Estimates for ideal, clean interfaces

Compound, Method, Remark, Work of separation [J/m²]
BaI₂(100) (Pnma) with a Cu₆Sn₅(001) (C2/c) overlayer, surrogate r²SCAN+rVV10, this method failed a lab check: work of separation, 0.4
ZrSiS(001) (P4/nmm) with a Ti₃AlN(100) (Pm-3m) overlayer, surrogate r²SCAN+rVV10, -, 2
P6/mmm BaAg5(10-10) on Pnma TcP3(100), surrogate r²SCAN+rVV10, this method failed a lab check: work of separation, 1.5
KInTe₂(110) (I4/mcm) with a PbS(100) (Fm-3m) overlayer, surrogate r²SCAN+rVV10, -, 0.4
VFeSb(110) (F-43m) with an AlF₃(10-14) (R-3c) overlayer, surrogate r²SCAN+rVV10, -, 0.6
TiIr₃(110) (Pm-3m) with a Ni₂Si(100) (Pnma) overlayer, surrogate r²SCAN+rVV10, -, 5.1
MgBe₂N₂(0001) (P-3m1) with a RuAl(111) (Pm-3m) overlayer, surrogate r²SCAN+rVV10, this method failed a lab check: work of separation, 1.9
Pt(111) (Fm-3m) with a HfIr₃(111) (Pm-3m) overlayer, surrogate r²SCAN+rVV10, -, 5.4
Ba₂ZrS₄(001) (I4/mmm) with a BaTiO₃(100) (P4mm) overlayer, surrogate r²SCAN+rVV10, -, 0.7
I41md TaAs(101) on Pnma YF3(010), surrogate r²SCAN+rVV10, this method failed a lab check: work of separation, 0.7
LiCoO₂(10-14) (R-3m) with a PdCu₃(100) (Pm-3m) overlayer, surrogate r²SCAN+rVV10, this method failed a lab check: work of separation, 1.7
Sr₂ZnN₂(110) (I4/mmm) with a MgWO₄(010) (P2/c) overlayer, surrogate r²SCAN+rVV10, -, 0.9
Fd-3m PrMg2(111) on Fm-3m SrSe(100), surrogate r²SCAN+rVV10, this method failed a lab check: work of separation, 0.8
I4/mmm Pt2Si(112) on Pnma PdSi(011), surrogate r²SCAN+rVV10, -, 2.7
CuGaSe₂(103) (I-42d) with a Ti₃Al(20-21) (P6₃/mmc) overlayer, surrogate r²SCAN+rVV10, this method failed a lab check: work of separation, 2.8
MoP₂(111) (Cmc2₁) with a TaN(10-11) (P-6m2) overlayer, surrogate r²SCAN+rVV10, -, 3.9
SiO₂(100) (P4₁2₁2) with a SrIn₂O₄(001) (Pnma) overlayer, surrogate r²SCAN+rVV10, -, 2.4
RuSi(110) (P2₁3) with a PrHg(110) (Pm-3m) overlayer, surrogate r²SCAN+rVV10, this method failed a lab check: work of separation, 2.8
CuBr(110) (F-43m) with a Tb₂O₂Te(103) (I4/mmm) overlayer, surrogate r²SCAN+rVV10, -, 0.8
R-3m MoB2(10-14) on Pm-3m BaZrO3(100), surrogate r²SCAN+rVV10, this method failed a lab check: work of separation, 1.6
WSe₂(0001) (P6₃/mmc) with a HfSi(001) (Pnma) overlayer, surrogate r²SCAN+rVV10, this method failed a lab check: work of separation, 0.6
ZrO₂(110) (P2₁/c) with a NbAu₂(10-10) (P6/mmm) overlayer, surrogate r²SCAN+rVV10, this method failed a lab check: work of separation, 2.6
SiC₂N₄(100) (Pn-3m) with a HfO₂(11-1) (P2₁/c) overlayer, surrogate r²SCAN+rVV10, -, 1.6
Ti₃Al(0001) (P6₃/mmc) with a MoC(11-20) (P-6m2) overlayer, surrogate r²SCAN+rVV10, -, 5.6